These calculated values have been blurred a little, so none is exact.

The table lists the approximate HSE interfacial segregation energy relative to bulk Al0.25Ga0.75As for germanium substituted for aluminum or gallium at the interface between Al0.25Ga0.75As and the GaAs(001) substrate (1.56 × 10¹⁴ atoms per square centimeter) as about -0.02 eV.
Approximate HSE predicts the interfacial segregation energy relative to bulk In0.25Ga0.75As for the O-on-As substitutional defect at the interface of In0.25Ga0.75As on (001)-oriented GaAs (1.56 × 10¹⁴ atoms per square centimeter) to be 0.04 eV.
System: Sn substituting for Ge or Si at the Si0.75Ge0.25/Si(001) heterointerface (1.69 × 10¹⁴ atoms per square centimeter) (remark: the alloy is an ordered stand-in); functional: approximate HSE; interfacial segregation energy relative to bulk Si0.75Ge0.25: about 0.01 eV.
The segregation energy relative to bulk germanium obtained with approximate r²SCAN for Ga_Ge or Ga_Si at the Ge/Si0.25Ge0.75(001) heterointerface (0.79 × 10¹⁴ atoms per square centimeter) (remark: the alloy is an ordered stand-in) is about 0.06 eV.
Our approximate r²SCAN estimate of the segregation energy relative to bulk silicon for interstitial lithium at the interface of GaP grown on (001)-oriented silicon (1.69 × 10¹⁴ atoms per square centimeter) is about -0.05 eV.
For interstitial chlorine at the interface of Si0.5Ge0.5 grown on (111)-oriented silicon (1.95 × 10¹⁴ atoms per square centimeter) (remark: the alloy is an ordered stand-in), approximate r²SCAN gives the segregation energy relative to bulk silicon as about -0.22 eV.
What does approximate r²SCAN give for the interfacial segregation energy relative to bulk Si0.75Ge0.25 of interstitial Br at the Si/Si0.75Ge0.25(001) interface (0.83 × 10¹⁴ atoms per square centimeter) (remark: the alloy is an ordered stand-in)? -0.02 eV.
